Estimates, from a fitted model

For each compound: ML-estimated band gap [eV]; ML-estimated formation enthalpy [eV/atom]
TbSBO2: 3.9, -2.84
P1̄ Te₂Mo₃S₇I₁₀: 1.3, -0.30
Cs₂As₂PdSe₆: 1.3, -0.60
Ho₂BaMn₀.₉Cr₀.₁O₆: 2.0, -3.25
Hf2SiTe4S3: 0.9, -0.97
RbEuSnS4: 1.6, -1.36
Tl₄Sb₃CO₁₁: 3.1, -1.36
Na₅CoW₄O₁₆: 2.5, -2.19
KSbP₂O₆: 4.2, -2.19
BaAgSeF: 2.5, -2.23
GaP₀.₉₈Sb₀.₀₂: 2.2, -0.50
Al₀.₉₂Ga₀.₀₈As: 2.2, -0.58
NiHf₂(SeN)₂: 0.9, -1.31
Na₂Y₂AgF₉: 6.1, -3.52
V₃Sb₄O₁₅: 2.2, -1.96
La₂CoMoO₆: 0.38, -2.82
Ga₄NaPrSe₈: 2.5, -1.09
Cr₄InAgSe₈: 0.9, -0.66
Ca0.04Zn0.96O: 3.3, -1.85
Sn₀.₀₄Ge₀.₉₆Te: 0.64, -0.21
CsCu2GeS4: 2.4, -0.70
Cc Ag₂Ge₀.₄Si₀.₆S₃: 2.3, -0.43
Cu0.635Ga0.61Si0.0228Ge0.3572S2: 2.4, -0.67
La₃YSe₆: 1.4, -2.22